Machine-learning estimates, not calculations

* SiC [P63mc], As migration by the interstitial mechanism, 4H, charge -1: ML-estimated r2SCAN migration barrier 1.89 eV